formula & space group & method & conduction band spin-splitting energy [meV] \\
\hline
C3H19BiNa2O12P2 & P-1 & ML-r²SCAN + SOC & 0.0 \\